Learned estimates of DFT results.

We ran ML-r²SCAN and HSE06 on Han blue in P4/ncc and found that its electronic part of the relative permittivity (ε_el) is 2.6.
We ran ML-r²SCAN on rubidium bromate in R3m and found that its electronic part of the relative permittivity (ε_el) is 2.7.
When Ho₆NpO₁₂ in R3̄ is calculated with ML-HSE, the electronic part of the relative permittivity (ε_el) is 3.9.
We ran ML-r²SCAN on Al₂TeSe₂ in I4₁md and found that its electronic part of the relative permittivity (ε_el) is 5.4.
When InCuAl₂Te₄ in C2 is calculated with ML-r²SCAN, the clamped-ion permittivity ε_∞ computed with the r2SCAN functional is 9.
When ZnAlAsS in I212121 is calculated with ML-r²SCAN and r²SCAN+rVV10, the electronic part of the relative permittivity (ε_el) is 6.9.
We ran ML-HSE on gallium vanadate in P4₂/mmc and found that its electronic part of the relative permittivity (ε_el) is 3.9.
When Zn₂ThGeN₄ in P3̄m1 is calculated with ML-r²SCANh, the electronic part of the relative permittivity (ε_el) is 6.5.
We ran ML-HSE on Zn₂SeS in P3m1 and found that its electronic part of the relative permittivity (ε_el) is 5.6.
We ran ML-HSE on SrBeSn2Ge2O9 in P3121 and found that its electronic part of the relative permittivity (ε_el) is 3.5.
When MgCuSi₂O₆ in P4₂/mnm is calculated with ML-HSE, the electronic part of the relative permittivity (ε_el) is 2.7.
We ran ML-HSE on MgBeSn₂Sb₄ in I4̄ and found that its electronic part of the relative permittivity (ε_el) is 13.
When K₂Na₄(O₂)₃ in Pbca is calculated with ML-HSE, the electronic part of the relative permittivity (ε_el) is 2.4.
We ran ML-HSE on Ba₄Pb₂Zn₄B₁₄O₃₁ in P1 and found that its electronic part of the relative permittivity (ε_el) is 2.9.
When Zn2I5Br in P21/m is calculated with ML-r²SCANh, the electronic part of the relative permittivity (ε_el) is 4.1.
When Sr₂AuO₂Cl in R3̄m is calculated with ML-HSE, the electronic part of the relative permittivity (ε_el) is 3.4.
When germanium monosulfide in Pnma is calculated with ML-HSE06, on the structure from r²SCAN+rVV10, the ε_∞ (HSE06) is 10.
We ran ML-HSE on Sr₃GdBiO₆ in R3̄c and found that its electronic part of the relative permittivity (ε_el) is 4.2.
When ZnCr₂SnO₆ in R3 is calculated with ML-HSE, the electronic part of the relative permittivity (ε_el) is 4.6.
We ran ML-r²SCAN on HfSn₂O₆ in C2/c and found that its clamped-ion permittivity ε_∞ computed with the r2SCAN functional is 3.9.
When CuMg₂BS₄ in I4̄ is calculated with ML-HSE, the electronic part of the relative permittivity (ε_el) is 5.0.
We ran ML-HSE06, on the structure from r²SCANh on HfPoO₄ in Cmc2₁ and found that its ε_∞ (HSE06) is 4.7.
We ran ML-HSE on C12H16N6Zn in Fddd and found that its electronic part of the relative permittivity (ε_el) is 2.6.
When AgCd₂AlO₄ in I4̄2m is calculated with ML-HSE, the electronic part of the relative permittivity (ε_el) is 4.0.
We ran ML-r²SCAN on Tl₅BiSe₄ in C2/m and found that its clamped-ion permittivity ε_∞ computed with the r2SCAN functional is 14.
When FeZnO₂ in R3̄m is calculated with ML-HSE, the electronic part of the relative permittivity (ε_el) is 5.0.
When Nb₃ThI₇ in P3m1 is calculated with ML-r²SCAN, the clamped-ion permittivity ε_∞ computed with the r2SCAN functional is 7.6.
When Ba₅Li₂Sb₂O₁₂ in P1̄ is calculated with ML-HSE, the electronic part of the relative permittivity (ε_el) is 3.6.
When CoTaS₄ in Pmn2₁ is calculated with ML-r²SCAN and HSE06, the electronic part of the relative permittivity (ε_el) is 12.
When YGaO2S in P4mm is calculated with ML-r²SCAN, the electronic part of the relative permittivity (ε_el) is 4.6.
We ran ML-r²SCAN on KBrO3 in R3m and found that its clamped-ion permittivity ε_∞ computed with the r2SCAN functional is 2.7.
When Li₂AgGe₂Te₃Mo in P1 is calculated with ML-HSE, the electronic part of the relative permittivity (ε_el) is 13.